# Output of a DFT surrogate for real and hypothetical materials (not simulated directly)

ML-r²SCAN+rVV10 with HSE06 band edges gives F-43m CdSe(110) on I4mm Pb2ZrTiO6(110) [perovskite (100)] an E_v(CdSe) - E_v(Pb2ZrTiO6) of 1.0 eV.
ML-DFT-HSE06 predicts that SrLaAlSiN4 (I-4) has a formation enthalpy of -1.3 eV per atom.
ML-r²SCAN+rVV10 with HSE06 band edges gives antisite Hg on the Se sublattice (Hg_Se) in ordered Cd0.75Hg0.25Se (P-43m) (remark: further charges may be stable) an ε(+1/0) − E_v of 1.0 eV.
ML-r²SCAN+rVV10 gives a BeSe(110) [F-43m]/Au2O3(010) [Fdd2] stack (remark: this method failed a lab check) a work of separation of 2.5 J/m^2.